Properties predicted by machine learning for known or invented materials (not first-principles results)

Se on O's site in NaPbB5O9 [P21/c] (in the growth that favours it most) was studied in ML-r2SCAN with HSE06 band edges (remark: further charges may be stable), where its formation energy with Fermi level in mid gap equals 1.43 eV.
Within ML-r2SCAN, rhombohedral AlYCO [No. 166] is found to have an electronic permittivity by r2SCAN of 7.17.
orthorhombic MgTeS [No. 31] was studied in ML-optB86b-vdW, where its estimated band gap equals 0.31 eV.
melt-quenched amorphous Si0.61Mg0.39O0.76N0.57 was studied in ML-r2SCAN+rVV10 (remark: a learned potential made the glass), where its density equals 2.86 g/cm³.